ML estimates (not simulated directly)

Task: estimate the ML-DFT (PBEsol) result for VMnCoIr [P-4m2].
Answer: ΔHf -0.24 eV atom⁻¹

Q: What does ML-HSE06 hybrid DFT give for KSrLaIn4Se9 [P21/m]?
A: The predicted Eg is 1.77 eV.